# Surrogate-model predictions for real and hypothetical materials

orthorhombic Ni2CuSn6 (space group Amm2)
functional: ML-DFT (r2SCAN)
Drude plasma frequency: 5.07 eV

orthorhombic V12PdGe3 (space group Pmmm)
functional: ML-DFT (r2SCAN)
Drude plasma frequency: 1.99 eV

monoclinic Zr7Zn2BiSbAs (space group C2/m)
functional: ML-DFT (r2SCAN)
Drude plasma frequency: 2.31 eV

Zr3Ni6Re2 (space group Pm-3m)
functional: ML-DFT (r2SCAN)
Drude plasma frequency: 2.74 eV

orthorhombic Li2Tl (space group Cmcm)
functional: ML-DFT (r2SCAN)
Drude plasma frequency: 5.63 eV

tetragonal NbZnPd4W7Au4 (space group I4/mmm)
functional: ML-DFT (r2SCAN)
Drude plasma frequency: 4.03 eV

orthorhombic La2Au (space group Cmc2_1)
functional: ML-DFT (r2SCAN)
Drude plasma frequency: 2.46 eV

tetragonal Ca5Hf2Sc3PtW4 (space group P4/mmm)
functional: ML-DFT (r2SCAN)
Drude plasma frequency: 2.65 eV

rhombohedral La2Cr4CoC4N2 (space group R3m)
functional: ML-DFT (r2SCAN)
Drude plasma frequency: 1.77 eV

triclinic V2Ni13 (space group P-1)
functional: ML-DFT (r2SCAN)
Drude plasma frequency: 2.78 eV

cubic Mg2Zn11 (space group Pm-3)
functional: ML-DFT (r2SCAN)
Drude plasma frequency: 4.81 eV

Sc4Pd3Cu (space group P4/mmm)
functional: ML-DFT (r2SCAN)
Drude plasma frequency: 5.68 eV